Specification: ML-estimated lattice constant a of Ba₄Zn₂P₅Ru₃ (No. 194), 0.4007 nm
<!-- LaNi3S4 (Pm-3n) ML-estimated a-axis length: 6.309 Å -->